Output of a DFT surrogate for real and hypothetical materials (not simulated directly).

Formula	Symmetry	Case	Functional	Result
AgCaF$_{3}$	Pm-3m	at 300 K	ML-r²SCAN	lattice thermal conductivity without isotope scattering 1.49 W m⁻¹ K⁻¹
RbTlMnHfTe$_{4}$	C2/c	temperature: 300	ML-r²SCAN	Tr(κ$_{L}$)/3 of the isotopically pure material at 300 K (BTE, r2SCAN functional) 0.40 W m⁻¹ K⁻¹
Na5InSe4	Pmn21	-	ML-r²SCAN+rVV10	Tr(κ$_{L}$)/3 of the isotopically pure material at 300 K (BTE, r2SCAN functional) 0.75 W m⁻¹ K⁻¹
ZrGe$_{3}$O$_{8}$	Immm	temperature: 300	ML-r²SCAN	Tr(κ$_{L}$)/3 of the isotopically pure material at 300 K (BTE, r2SCAN functional) 14.8 W m⁻¹ K⁻¹
Tm$_{3}$BO$_{6}$	Cmc2$_{1}$	at 300 K	ML-r²SCAN	lattice thermal conductivity without isotope scattering 5.5 W m⁻¹ K⁻¹
Y$_{3}$Mg$_{2}$TiS$_{8}$	R-3m	at 300 K	ML-r²SCAN+rVV10	lattice thermal conductivity without isotope scattering 6.8 W m⁻¹ K⁻¹
Rb$_{4}$La$_{3}$SbS$_{8}$	R-3m	temperature: 300	ML-r²SCAN+rVV10	Tr(κ$_{L}$)/3 of the isotopically pure material at 300 K (BTE, r2SCAN functional) 1.46 W m⁻¹ K⁻¹
KPdBiS4	P42/mnm	at 300 K	ML-r²SCAN+rVV10	lattice thermal conductivity without isotope scattering 1.49 W m⁻¹ K⁻¹
ordered CdSe$_{0.25}$S$_{0.75}$	Pmn2$_{1}$	-	ML-r²SCAN+rVV10	Tr(κ$_{L}$)/3 of the isotopically pure material at 300 K (BTE, r2SCAN functional) 6.6 W m⁻¹ K⁻¹
Ba$_{2}$YGaS$_{5}$	Cmc2$_{1}$	-	ML-r²SCAN	Tr(κ$_{L}$)/3 of the isotopically pure material at 300 K (BTE, r2SCAN functional) 2.38 W m⁻¹ K⁻¹
AgAlS$_{2}$	I-42d	at 300 K	ML-r²SCAN	lattice thermal conductivity without isotope scattering 1.09 W m⁻¹ K⁻¹
NaSrP	P4/nmm	at 300 K	ML-r²SCAN+rVV10	lattice thermal conductivity without isotope scattering 2.48 W m⁻¹ K⁻¹